However they are worded, all statements below give machine-learned estimates of the named method's results, not calculations or measurements. Some random noise has been added.

With exchange and correlation described by ML-estimated HSE06, the neutral-pair binding energy for Si containing Mg occupying one Si site and substitutional O on the Si site as nearest neighbours is 3.28 eV.
The predicted neutral binding energy (referenced to the two isolated neutral defects, positive if pairing is favoured) for La occupying one Si site adjacent to interstitial Li in silicon, using ML-estimated HSE06, is 2.03 eV.
Checked the ML-estimated HSE06 defect-defect binding energy for a substitutional Bi atom with S on a host lattice site as its nearest neighbour in silicon (remark: all defects neutral) and got 0.7 eV.
Next is the nearest-neighbour pair of substitutional Ta on the Ge site and the C interstitial in SiGe, ordered as zinc blende (the real alloy is random) (remark: all defects neutral), where ML-estimated HSE06 puts the pair binding energy at 3.0 eV.
Turning to S at an interstitial site adjacent to an extra Nb atom between lattice sites in germanium, the ML-estimated HSE06 neutral complex binding energy amounts to about 0.8 eV.
Checked the ML-estimated HSE06 pairwise binding energy for the Au_i defect directly beside a substitutional Ni atom in Si (remark: all defects neutral) and got about 2.6 eV.
Property: neutral-state binding energy; system: Mg occupying one Ge site as a nearest neighbour of Co on the Ge sublattice in SiGe, ordered as zinc blende (the real alloy is random); ML-estimated HSE06 value: 1.1 eV.
In this work, the binding energy (cost of moving the two defects far apart, all species neutral) for Au at an interstitial site directly beside W substituting for Si in silicon at the ML-estimated HSE06 level is 3.12 eV.
The value we adopt for the ML-estimated HSE06 binding energy of a single Ru atom replacing Ge and Ti on the Ge sublattice on neighbouring sites in Ge (Fd-3m) (remark: all defects neutral) is about 0.99 eV.
When the W interstitial and Cd occupying one Si site in adjacent positions in the SiGe lattice is treated with ML-estimated HSE06, the neutral complex binding energy is 1.7 eV.
Evaluating the binding energy for Si (Fd-3m) with interstitial Zr sitting right next to Zr occupying one Si site (remark: all defects neutral) with ML-estimated HSE06 gives about 1.6 eV.
